Machine-learning estimates, not calculations

Calculations on the (As(N) + V(N)) complex in 2H-AlN with estimated HSE06 (remark: shallow levels aren't counted) yield a (+/0) level relative to the valence band maximum of 3.91 eV.
Calculations on the (B(Si) + Na(Si)) complex in α-quartz SiO₂ (P3₂21) with ML-predicted HSE06 (remark: shallow levels aren't counted) yield a (2−/3−) level relative to the valence band maximum of 4.36 eV.
Calculations on the (Cᵢ + Clᵢ) complex in c-Si with estimated HSE06 (remark: shallow levels aren't counted) yield a (+/0) level relative to the valence band maximum of 0.46 eV.
Calculations on the (Nb(Zn) + Hᵢ) complex in wurtzite ZnO with ML-predicted HSE06 (remark: shallow levels aren't counted) yield a (3+/2+) level relative to the valence band maximum of 1.52 eV.
With surrogate HSE06, we obtain for the (K(Ge) + Mnᵢ) complex in α-quartz GeO₂ (P3₁21) (remark: shallow levels aren't counted) a (0/−) level relative to the valence band maximum of 3.13 eV.
With ML-HSE06, we obtain for Al on Si's site next to S on N's site in β-Si3N4 (P63/m) (remark: shallow levels aren't counted) a (+/0) level relative to the valence band maximum of 0.16 eV.
With ML-predicted HSE06, we obtain for Li on Al's site next to Ti on Al's site in α-Al2O3 (R-3c) (remark: shallow levels aren't counted) a (+/0) level relative to the valence band maximum of 0.82 eV.
With ML-HSE06, we obtain for the (Ta(Hf) + W(Hf)) complex in monoclinic HfO₂ (remark: shallow levels aren't counted) a (+/0) level relative to the valence band maximum of 4.5 eV.
With ML-HSE06, we obtain for the (F(O) + Coᵢ) complex in cubic Y₂O₃ (remark: shallow levels aren't counted) a (+/0) level relative to the valence band maximum of 4.7 eV.
Calculations on O on N's site next to interstitial Li in wurtzite GaN (P63mc) with ML-estimated HSE06 (remark: shallow levels aren't counted) yield a (2+/0) level relative to the valence band maximum of 3.09 eV.
With ML-predicted HSE06, we obtain for the (As(In) + F(P)) complex in zinc-blende InP (remark: shallow levels aren't counted) a (+/0) level relative to the valence band maximum of 1.01 eV.
With estimated HSE06, we obtain for the (Ge(Ga) + P(Ga)) complex in monoclinic Ga₂O₃ (remark: shallow levels aren't counted) a (3+/+) level relative to the valence band maximum of 3.29 eV.